Surrogate-model predictions

{"compound": "polar orthorhombic HfO2", "space_group": "Pca21", "system": "(Lu_Hf–Mo_Hf) defect complex", "method": "ML-predicted HSE", "remark": "shallow levels aren't counted", "trap level Et − Ev (-5/-7) [eV]": 6.03}
{"compound": "BN", "space_group": "F-43m", "system": "W on B's site next to Zn on B's site", "method": "ML-HSE", "remark": "shallow levels aren't counted", "trap level Et − Ev (-1/-2) [eV]": 5.66}
{"compound": "wurtzite GaN", "system": "(C_N–W_Ga) defect complex", "method": "estimated HSE", "remark": "shallow levels aren't counted", "trap level Et − Ev (+2/+1) [eV]": 1.9}